1. Ga1 Ta3 in Pm$\bar{3}$n, (1 0 0) surface plane: ML-PBEsol γ$_{surf}$ 2.47 J/m^2
2. Fe1 Ge2 O16 Ta1 Zr4 in Pc: ML-r2SCAN+U rigidity modulus 85 GPa
3. P4/mmm Ba2Nb5O9(001) on P-4m2 AlInAs2(001) [zincblende (100)]: ML-r2SCAN+rVV10 with HSE06 band edges (remark: this method failed a lab check) n-type barrier height 0.30 eV
4. Al2 Pd5 Pr1 in I4/mmm: ML-r²SCAN ΔH$_{f}$ -0.87 eV/atom
5. Co1 Cr1 O4 in P622: ML-HSE06 electronic contribution to the dielectric constant 4.57
6. TaSi3 on amorphous HfO2 with 2 O/nm² between them: ML-r²SCAN (remark: a learned potential made the glass; this method failed a lab check) EWF 4.06 eV
7. Na2 Pt1 Te2 in Cmc2$_{1}$: ML-r2SCAN+rVV10 m$_{h}$ 1.05 m₀
8. Bi1 Mg2 Sn2 in I4/mmm, Mg–Sn exchange defect, charge: 0: ML-r²SCAN formation energy of a close antisite pair 0.69 eV
9. a-SiO$_{2}$/a-HfO$_{2}$ heterostructure with a ternary oxide interlayer of 75 cation% Tb and 25 cation% W: ML-r²SCAN (remark: a learned potential made the glass; this method failed a lab check; the HfO2 is largely crystalline) shift in threshold voltage -0.287 V
10. Au in Fm-3m, dilute Ti solute: ML-r²SCAN solution enthalpy referenced to the pure solute element -1.16 eV
11. a-SiO$_{2}$/a-HfO$_{2}$ heterostructure with a ternary oxide interlayer of 75 cation% Pm and 25 cation% Sr: ML-r²SCAN (remark: a learned potential made the glass; this method failed a lab check; the HfO2 is largely crystalline) shift in threshold voltage -0.748 V
12. N1 O2 Sc6 Zr3 in C2/m: ML-r²SCAN rigidity modulus 60 GPa
13. amorphous Si41Ta35P24 oxide: ML-r2SCAN with HSE06's shift (remark: a learned potential made the glass; this method failed a lab check) estimated E$_{Tauc}$ 5.05 eV
14. In$_{0.625}$Ga$_{0.375}$As$_{0.5625}$P$_{0.4375}$/Al$_{0.5}$Ga$_{0.5}$As$_{0.375}$Sb$_{0.625}$ heterojunction, pseudomorphic on AlAs(001): ML-HSE06 + SOC (remark: this method failed a lab check) conduction band lineup (Al$_{0.5}$Ga$_{0.5}$As$_{0.375}$Sb$_{0.625}$ measured from In$_{0.625}$Ga$_{0.375}$As$_{0.5625}$P$_{0.4375}$) 0.50 eV
15. Ta2NbW5InS in P4mm, (102) surface: ML-r2SCAN+rVV10 γ$_{surf}$ 2.66 J/m^2
16. Ca2Na3VO6 in C2/m: ML-r²SCAN m$_{e}$* 5.9 m₀
17. Na1 O4 Re1 in Cmcm: ML-HSE06 estimated energy band gap 5.71 eV
18. Ga1 Ni2 S3 in Pnma: ML-HSE06 estimated energy band gap 0.51 eV
19. ThTe(110) on top of ZrPtGe(001): ML-r2SCAN+rVV10 (remark: this method failed a lab check) work of separation 2.54 J/m^2
20. a-Ga$_{0.9}$Nb$_{0.1}$O$_{1.6}$/Si$_{3}$Ge: ML-r2SCAN with hybrid band edges (remark: a learned potential made the glass; this method failed a lab check) conduction band lineup (Ga$_{0.9}$Nb$_{0.1}$O$_{1.6}$ measured from Si$_{3}$Ge) -0.06 eV
21. BaCoCu6Te3S3 in Pnma: ML-HSE06 electronic contribution to the dielectric constant 10.8
22. Ba2 Mg1 O3 in R3m: ML-r²SCAN m$_{h}$ 2.75 m₀
23. amorphous Al0.7Sc0.3O1.5 on monolayer MoTe2: ML-r2SCAN with hybrid band edges (remark: a learned potential made the glass; this method failed a lab check) conduction band lineup (Al$_{0.7}$Sc$_{0.3}$O$_{1.5}$ measured from MoTe$_{2}$) 1.89 eV
24. Al3 Mn1 Ti2 in P6$_{3}$/mmc, neutral aluminum-site vacancy, Al-rich: ML-r²SCAN formation energy E$_{f}$ 2.30 eV